## Bi2MnO6Po (C2/m)
ML-r²SCAN+U results
energy offset ΔE to the next same-spin valence band: 0.16 eV